Sc₄Tl₂TePt₂Se₄ (space group P4̄2₁m, no. 113)
functional: ML-r2SCAN+rVV10
ħω_p: 1.76 eV

Ba₂Pt₆CsAs (space group R3̄m, no. 166)
functional: ML-r2SCAN
ħω_p: 2.37 eV

ZrGeTe₃ (space group P2₁/m, no. 11)
functional: ML-r2SCAN+rVV10
ħω_p: 1.13 eV

YbPd₆P₆ (space group Immm, no. 71)
functional: ML-r2SCAN
ħω_p: 2.77 eV

Cu₃WS₄ (space group P4̄3m, no. 215)
functional: ML-r2SCAN+rVV10
ħω_p: 1.48 eV

CoNi₁₄Pd (space group Amm2, no. 38)
functional: ML-r2SCAN
ħω_p: 5.64 eV

Y₇NiPt₃Rh (space group P2/m, no. 10)
functional: ML-r2SCAN
ħω_p: 2.98 eV

LaCrGa₃ (space group Pm3̄m, no. 221)
functional: ML-r2SCAN
ħω_p: 2.08 eV

HfRe₄Rh (space group F4̄3m, no. 216)
functional: ML-r2SCAN
ħω_p: 3.71 eV

HfHo₅ (space group P6̄2m, no. 189)
functional: ML-r2SCAN
ħω_p: 2.57 eV

CaK2Au3 (space group P6/mmm)
functional: ML-r2SCAN
ħω_p: 4.18 eV

Zr₆Zn₄RhAu (space group Cmm2, no. 35)
functional: ML-r2SCAN
ħω_p: 2.34 eV

Li₂Ce₂Zn₁₅ (space group R3̄m, no. 166)
functional: ML-r2SCAN
ħω_p: 3.01 eV

PmMn2Al3CoAu (space group I-42d)
functional: ML-r2SCAN
ħω_p: 2.56 eV

Y₂NiAu₂ (space group R3, no. 146)
functional: ML-r2SCAN
ħω_p: 2.78 eV

La5Si3O (space group I4/mcm)
functional: ML-r2SCAN
ħω_p: 1.68 eV